Estimates for ideal, clean interfaces

Q: What does surrogate r²SCAN+rVV10 give for the marcasite-type CuSe₂(010)/L12 ThRh₃(100) interface?
A: The work of separation is 3.32 J/m².